Machine-learning estimates, not calculations

| compound | space group | system | functional | remark | (2-/0) charge transition level above the VBM [eV] |
|---|---|---|---|---|---|
| monoclinic hafnia | P21/c, No. 14 | fluorine-on-oxygen substitution next to a lithium interstitial defect (F_O–Li_i) | ML-predicted HSE06 hybrid DFT | shallow levels aren't counted | 5.61 |